Estimated by a model fitted to DFT

## TaNi2(001) (I4/mmm) covered by Co2MnGa(110) (Fm-3m)
ML-predicted r²SCAN+rVV10 results
work of separation: 4.34 J/m²

## niobium-germanium(100) (Pm-3n) covered by Ta2Se3(10-1) (P21/m)
ML-predicted r²SCAN+rVV10 results
work of separation: 1.91 J/m²

## Ca3BN3(110) (P4/mmm) covered by SrCaSn(001) (Pnma)
ML-predicted r²SCAN+rVV10 results
work of separation: 1.2 J/m²

## cadmium tin arsenide (110) (I-42d) covered by nickel(100) (Fm-3m)
ML-predicted r²SCAN+rVV10 results
remark: this method failed a lab check: work of separation
work of separation: 2.46 J/m²

## Im-3m Mo(100) on Pa-3 ZnSe2(100)
ML-predicted r²SCAN+rVV10 results
remark: this method failed a lab check: work of separation
work of separation: 3.52 J/m²

## silicon disulfide (100) (Ibam) covered by barium metasilicate (001) (P212121)
ML-predicted r²SCAN+rVV10 results
work of separation: 0.2 J/m²

## YGe(010) (Cmcm) covered by Ti3AlN(100) (Pm-3m)
ML-predicted r²SCAN+rVV10 results
work of separation: 3.71 J/m²

## P63/mmc Hf(0001) on Cmcm TaB(111)
ML-predicted r²SCAN+rVV10 results
work of separation: 5 J/m²

## molybdenum(110)/B-terminated rhombohedral MoB2-structured molybdenum diboride (0001) interface
ML-predicted r²SCAN+rVV10 results
remark: this method has passed no lab check, and failed one on pairs that react
work of separation: 4.8 J/m²

## magnesium tungstate (010) (P2/c) covered by strontium telluride (100) (Fm-3m)
ML-predicted r²SCAN+rVV10 results
work of separation: 0.82 J/m²

## nickel(001)/fluorite-structured cadmium fluoride (110) interface
ML-predicted r²SCAN+rVV10 results
remark: this method failed a lab check: a work of adhesion's change between two substrates
work of separation: 1.36 J/m²

## P63/mmc V2AlC(0001) on Pbcn V2C(110)
ML-predicted r²SCAN+rVV10 results
work of separation: 4.91 J/m²

## Cu3Au(100) (Pm-3m) covered by Ti5Al2C3(0001) (R-3m)
ML-predicted r²SCAN+rVV10 results
work of separation: 4.25 J/m²

## silica(01-11) (P3221) covered by Nb5Ge3(110) (I4/mcm)
ML-predicted r²SCAN+rVV10 results
remark: this method failed a lab check: work of separation
work of separation: 2.52 J/m²

## SrAg5(0001) (P6/mmm) covered by nickel ditelluride (0001) (P-3m1)
ML-predicted r²SCAN+rVV10 results
work of separation: 1.3 J/m²

## AgMg(110) on YTaO4(−111) (M′-fergusonite structure)
ML-predicted r²SCAN+rVV10 results
remark: this method failed a lab check: a work of adhesion's change between two substrates
work of separation: 0.8 J/m²

## lithium antimonide (110) (Fm-3m) covered by zinc sulfide (110) (F-43m)
ML-predicted r²SCAN+rVV10 results
work of separation: 0.74 J/m²

## ThRh3(100) (Pm-3m) covered by iron(110) (Im-3m)
ML-predicted r²SCAN+rVV10 results
work of separation: 4.73 J/m²

## titanium nitride (100) (Fm-3m) covered by YRh2(110) (Fd-3m)
ML-predicted r²SCAN+rVV10 results
work of separation: 2.43 J/m²

## barium tritelluride (100) (P-421m) covered by gallium oxide (10-11) (R-3c)
ML-predicted r²SCAN+rVV10 results
work of separation: 0.93 J/m²

## tantalum disilicide (0001) (P6422) covered by niobium arsenide (001) (I41md)
ML-predicted r²SCAN+rVV10 results
work of separation: 4.97 J/m²

## Pnma IrSi(101) on P6/mmm YSi2(10-11)
ML-predicted r²SCAN+rVV10 results
work of separation: 2.55 J/m²

## vanadium nitride (100) (Fm-3m) covered by HfIr3(111) (Pm-3m)
ML-predicted r²SCAN+rVV10 results
work of separation: 3.01 J/m²

## barium oxide (100) (Fm-3m) covered by Cu2CdGeTe4(001) (I-42m)
ML-predicted r²SCAN+rVV10 results
work of separation: 0.45 J/m²